These calculated values have been blurred a little, so none is exact.

Next is the Ga-Ga pair (Ga$_{Cd}$–Ga$_{Cd}$) in sphalerite-type CdTe, where approximate DFT-HSE06 puts the metastable (0/+) thermodynamic transition level below the conduction band edge at about 0.3 eV.
For the F-F pair (F$_{O}$–F$_{O}$) in α-Al$_{2}$O$_{3}$, approximate DFT-HSE06 gives the metastable (+/2+) thermodynamic transition level below the conduction band edge as 1.12 eV.
For the metastable (0/+) thermodynamic transition level below the conduction band edge of O on P's site next to Si on Ga's site in zinc-blende GaP (F-43m), approximate DFT-HSE06 yields about 1.84 eV.
Method: approximate DFT-HSE06; property: metastable (+/2+) thermodynamic transition level below the conduction band edge; structure: a F substitutional on C complexed with a vanadium substitutional on Si in 4H-SiC; value: about 1.94 eV.
In the approximate DFT-HSE06 description of Ga on Ti's site next to Ga on Ti's site in rutile TiO2 (P42/mnm) (remark: sensitive to the host's soft mode; Ga_Ti–Ga_Ti can rearrange into a lower defect), the metastable (2-/-) thermodynamic transition level below the conduction band edge is about 2.7 eV.
For the metastable (3-/2-) thermodynamic transition level below the conduction band edge for the F-vacancy pair (F$_{O}$–Vac$_{Ge}$) in alpha-quartz GeO$_{2}$ (remark: F_O–v_Ge(-3) may not be converged; F_O–v_Ge can rearrange into a lower defect), the approximate DFT-HSE06 value is 1.8 eV.
Method: approximate DFT-HSE06; property: metastable (+/2+) thermodynamic transition level below the conduction band edge; structure: the F-vacancy pair (F$_{O}$–Vac$_{O}$) in θ-Al$_{2}$O$_{3}$; value: about 4.28 eV.
For the metastable (+/2+) thermodynamic transition level below the conduction band edge of the O-S pair (O$_{P}$–S$_{P}$) in 3C-GaP, approximate DFT-HSE06 yields 1.2 eV.
System: the Be-C pair (Be$_{Al}$–C$_{N}$) in 2H-AlN; functional: approximate DFT-HSE06; metastable (0/+) thermodynamic transition level below the conduction band edge: 5.04 eV.
